Surrogate-model predictions

Calculations on Pm-3m LaPb3(110) on I-43d Cu15Si4(110) with ML-estimated r2SCAN+rVV10 yield a work of separation of 2.23 J/m².

Calculations on the cubic TbNiSb(110)/rhombohedral CaCN2(01-12) interface with ML-estimated r2SCAN+rVV10 yield a work of separation of 0.88 J/m².

Calculations on the cubic ZrO2(111)/hexagonal Ba4Ta2O9(0001) interface with ML-estimated r2SCAN+rVV10 yield a work of separation of 0.4 J/m².

With ML-estimated r2SCAN+rVV10, we obtain for the hexagonal ZrNi3(10-10)/cubic ZrRh3(110) interface a work of separation of 4.34 J/m².

With ML-estimated r2SCAN+rVV10, we obtain for the orthorhombic W2C(101)/trigonal SrZn2P2(0001) interface (remark: this method failed a lab check: work of separation) a work of separation of 2.48 J/m².

Calculations on the cubic LuPd(100)/hexagonal MnBi(10-10) interface with ML-estimated r2SCAN+rVV10 yield a work of separation of 1.94 J/m².

With ML-estimated r2SCAN+rVV10, we obtain for Pt(111) bonded to YSi(010) (remark: this method has passed no lab check, and failed one on pairs that react) a work of separation of 3.87 J/m².

Calculations on the cubic Al(111)/hexagonal Tm(10-11) interface with ML-estimated r2SCAN+rVV10 yield a work of separation of 2.6 J/m².

Calculations on the tetragonal NbIr(100)/tetragonal Ba2ZnN2(101) interface with ML-estimated r2SCAN+rVV10 (remark: this method failed a lab check: work of separation) yield a work of separation of 1.86 J/m².

Calculations on Ba(110) bonded to YAlO3(010) with ML-estimated r2SCAN+rVV10 (remark: this method failed a lab check: a work of adhesion's change between two substrates) yield a work of separation of 2.26 J/m².

With ML-estimated r2SCAN+rVV10, we obtain for the orthorhombic Ir2Si(010)/tetragonal YSi2(001) interface a work of separation of 3.76 J/m².

Calculations on the cubic Ca(111)/cubic Co2MnAl(100) interface with ML-estimated r2SCAN+rVV10 yield a work of separation of 2.54 J/m².

With ML-estimated r2SCAN+rVV10, we obtain for the hexagonal RhTe(10-10)/orthorhombic CoGe2(201) interface a work of separation of 1.33 J/m².

Calculations on the rhombohedral Zr3O(11-23)/orthorhombic Y4C5(010) interface with ML-estimated r2SCAN+rVV10 yield a work of separation of 3.5 J/m².

With ML-estimated r2SCAN+rVV10, we obtain for the tetragonal Fe2B(101)/HfO2(100) (Pca21) interface (remark: this method failed a lab check: work of separation) a work of separation of 1.47 J/m².

With ML-estimated r2SCAN+rVV10, we obtain for the rhombohedral SrCN2(01-12)/tetragonal ZnGeAs2(110) interface a work of separation of 0.83 J/m².